Estimates for ideal, clean interfaces

PrH<sub>2</sub>(110)/PbI<sub>2</sub>(0001) stack by ML-predicted r2SCAN+rVV10 (remark: this method failed a lab check: work of separation) → ideal work of separation 0.5 J m-2
PtSi(011)/InGaP<sub>2</sub>(100) [zincblende (110)] stack by ML-predicted r2SCAN+rVV10 (remark: this method failed a lab check: work of separation) → ideal work of separation 1.7 J m-2
NdB<sub>6</sub>(111)/Zr<sub>3</sub>Al<sub>3</sub>C<sub>5</sub>(0001) stack by ML-predicted r2SCAN+rVV10 → ideal work of separation 2.3 J m-2
In(101)/Zr(10-11) stack by ML-predicted r2SCAN+rVV10 → ideal work of separation 2.8 J m-2
Ni(001)/Fe2P-type Pd<sub>2</sub>Si(10−11) stack by ML-predicted r2SCAN+rVV10 (remark: this method has passed no lab check, and failed one on pairs that react) → ideal work of separation 3.5 J m-2
Pm-3m LuPd(111) on P21 Te2O5(001) by ML-predicted r2SCAN+rVV10 (remark: this method failed a lab check: work of separation) → ideal work of separation 3.2 J m-2
YMg(110)/NiAl(110) stack by ML-predicted r2SCAN+rVV10 → ideal work of separation 2.5 J m-2
MoP(0001)/CuAu(101) stack by ML-predicted r2SCAN+rVV10 → ideal work of separation 3.7 J m-2
TiB(101)/HgPo(100) stack by ML-predicted r2SCAN+rVV10 → ideal work of separation 3 J m-2
GaSb(110)/Rb<sub>2</sub>S<sub>3</sub>(100) stack by ML-predicted r2SCAN+rVV10 → ideal work of separation 0.6 J m-2
SnSe<sub>2</sub>(0001)/KHgF<sub>3</sub>(100) stack by ML-predicted r2SCAN+rVV10 → ideal work of separation 0.4 J m-2
Co<sub>2</sub>MnAl(110)/SrS(100) stack by ML-predicted r2SCAN+rVV10 (remark: this method failed a lab check: work of separation) → ideal work of separation 0.9 J m-2
Sn(110)/CaCrO<sub>4</sub>(110) stack by ML-predicted r2SCAN+rVV10 (remark: this method failed a lab check: work of separation) → ideal work of separation 0.5 J m-2
TaGe<sub>2</sub>(10-10)/TaS<sub>3</sub>(10-2) stack by ML-predicted r2SCAN+rVV10 → ideal work of separation 1.2 J m-2
Cd(0001) on S-ended Ti2SC(0001) (211 MAX structure) by ML-predicted r2SCAN+rVV10 (remark: this method has passed no lab check, and failed one on pairs that react) → ideal work of separation 1.2 J m-2
NbRu(111)/Pt<sub>2</sub>Ge(10-11) stack by ML-predicted r2SCAN+rVV10 → ideal work of separation 4.3 J m-2